# Output of a DFT surrogate for known or invented materials

O9 V3 Y1 (C2221, No. 20), T = 300 K by ML-r2SCAN meta-GGA → 50% quantile of the κ_L-weighted phonon frequency distribution 59 cm^-1
Na8 O6 Pt1 (R-3, No. 148), T = 300 K by ML-r2SCAN meta-GGA → 50% quantile of the κ_L-weighted phonon frequency distribution 56 cm^-1
Bi2 Br1 O4 Tm1 (P4/mmm, No. 123), T = 300 K by ML-r2SCAN meta-GGA → 50% quantile of the κ_L-weighted phonon frequency distribution 57 cm^-1
O2 Pd1 Rb2 (P2/c, No. 13), T = 300 K by ML-r2SCAN+rVV10 → 50% quantile of the κ_L-weighted phonon frequency distribution 56 cm^-1
S1 Sb1 Tb1 (C2, No. 5), T = 300 K by ML-r2SCAN meta-GGA → 50% quantile of the κ_L-weighted phonon frequency distribution 50 cm^-1
Bi1 Br1 Ge1 O6 (P-3c1, No. 165), T = 300 K by ML-r2SCAN meta-GGA → 50% quantile of the κ_L-weighted phonon frequency distribution 58 cm^-1
In1 S6 Y3 (R3, No. 146), T = 300 K by ML-r2SCAN meta-GGA → 50% quantile of the κ_L-weighted phonon frequency distribution 38 cm^-1
Na3Y(CO3)3 (Pnn2), at 300 K by ML-r2SCAN meta-GGA → 50% quantile of the κ_L-weighted phonon frequency distribution 51 cm^-1
Bi1 O8 Rb3 (C2, No. 5), T = 300 K by ML-r2SCAN meta-GGA → 50% quantile of the κ_L-weighted phonon frequency distribution 30 cm^-1
Al3 La3 O12 W1 (R-3, No. 148), T = 300 K by ML-r2SCAN meta-GGA → 50% quantile of the κ_L-weighted phonon frequency distribution 71 cm^-1
Tm3GaO6 (Cmc21), at 300 K by ML-r2SCAN meta-GGA → 50% quantile of the κ_L-weighted phonon frequency distribution 53 cm^-1
Ca4SbAsO (I4mm), at 300 K by ML-r2SCAN meta-GGA → 50% quantile of the κ_L-weighted phonon frequency distribution 50 cm^-1
Bi2 Br1 O4 Sc1 (P4/mmm, No. 123), T = 300 K by ML-r2SCAN meta-GGA → 50% quantile of the κ_L-weighted phonon frequency distribution 60 cm^-1
Cr2 S1 Se2 (P-1, No. 2), T = 300 K by ML-r2SCAN+rVV10 → 50% quantile of the κ_L-weighted phonon frequency distribution 60 cm^-1
NaCaMgSiN3 (C2/m), at 300 K by ML-r2SCAN meta-GGA → 50% quantile of the κ_L-weighted phonon frequency distribution 94 cm^-1
Mn1 O6 Se1 Ti1 (P-31c, No. 163), T = 300 K by ML-r2SCAN+U → 50% quantile of the κ_L-weighted phonon frequency distribution 74 cm^-1